Crystal  Space group  Theory  Remark  Result
Ti4PtAu  P4/mmm  ML-r²SCAN  -  volume 16 Å³ per atom
CaRu2GaSi  I4mm  ML-r²SCAN  -  interband ε2 (0.75 eV) 29
Cs2P3  Fmmm  ML-r²SCAN+rVV10 shifted to the HSE06 gap  -  predicted onset above band gap 0.36 eV
La4Mg8ZnMoN12  Pm-3m  ML-r²SCAN with spin–orbit coupling  -  conduction spin splitting coefficient α 0.000 eV Å
Ca3CrK2O9  C2/m  ML-HSE  -  refractive index 1.9
CuSi2  P6/mmm  ML-r²SCAN  -  mean sound speed 3.3 km/s
SrSb3  C2/m  ML-r²SCAN  -  states at Fermi level 0.13 per eV per atom
AgAlSiSe4  P4/mmm  ML-HSE  -  electronic polarisability 25 Å³ per formula unit
K2CeAg2Se4  P-6m2  ML-r²SCAN+rVV10 shifted to the HSE06 gap  -  refractive index at long wavelengths 2.6
Pd5Ta4O15  P-3m1  ML-r²SCAN  -  vibrational free energy (50 K) 65 meV/atom
Tl2SrTe2  P-3m1  ML-HSE  -  predicted least direct gap 1.8 eV
YZrCr4  I-4m2  ML-r²SCAN  probably metallic, and in good metals electrons carry most of the heat  minimum lattice thermal conductivity 0.69 W/(m K)